Machine-learning estimates, not calculations

Q: What does ML-estimated DFT-HSE06 give for F at the C position next to Ga at the C position in 4H-SiC (remark: shallow levels aren't counted)?
A: The transition level above valence band (+1/0) is 1.38 eV.

Q: What does ML-estimated DFT-HSE06 give for the F interstitial next to the Na interstitial in monoclinic HfO2 (remark: shallow levels aren't counted)?
A: The transition level above valence band (+1/0) is 1.06 eV.

Task: estimate the ML-predicted DFT-HSE06 result for O on Be's site next to Sb on Be's site in wurtzite BeO (P63mc).
Answer: binding energy (positive if they attract) (between neutral defects) 3.89 eV

Task: estimate the ML-DFT-HSE06 result for the Cl interstitial next to the Li interstitial in A-La2O3.
Answer: binding energy (positive if they attract) (Cl_i(0) + Li_i(+1) → Cl_i–Li_i(+1)) 0.23 eV

Q: What does ML-predicted DFT-HSE06 give for Mg at the Ga position next to the Cr interstitial in GaP?
A: The binding energy (positive if they attract) (between neutral defects) is 2.08 eV.

Task: estimate the ML-estimated DFT-HSE06 result for C at the Mg position next to Cl at the O position in MgO.
Answer: binding energy (positive if they attract) (Fermi level at mid-gap) 0.23 eV

Q: What does surrogate DFT-HSE06 give for Cu on Zn's site next to interstitial N in wurtzite ZnO (P63mc)?
A: The binding energy (positive if they attract) (Cu_Zn(0) + N_i(0) → Cu_Zn–N_i(0)) is 0.64 eV.

Task: estimate the surrogate DFT-HSE06 result for migration of the Cl_As–V_As pair in AlAs (+3 charge state).
Answer: migration barrier 2.42 eV

Task: estimate the estimated DFT-HSE06 result for B at the Si position next to Na at the Si position in α-quartz SiO2 (remark: shallow levels aren't counted).
Answer: transition level above valence band (0/-1) 2.25 eV

Q: What does ML-predicted DFT-HSE06 give for Be on In's site next to interstitial O in bixbyite In2O3 (Ia-3)?
A: The binding energy (positive if they attract) (Be_In(0) + O_i(+1) → Be_In–O_i(+1)) is 1.77 eV.

Task: estimate the estimated DFT-HSE06 result for substitutional Sn next to the Mn interstitial in Si (remark: shallow levels aren't counted).
Answer: transition level above valence band (+1/0) 1.03 eV

Task: estimate the ML-predicted DFT-HSE06 result for N on O's site next to interstitial Cl in monoclinic ZrO2 (P21/c).
Answer: binding energy (positive if they attract) (N_O(+2) + Cl_i(+1) → N_O–Cl_i(+3)) 0.74 eV